Approximate values from a learned model for real and hypothetical materials (not simulated directly)

compound, method, valence-band edge of SrSe above that of P [eV]
SrSe(100) (Fm-3m)/P(010) (Cmce) junction, ML-r²SCAN+rVV10 with HSE06 band edges, -0.57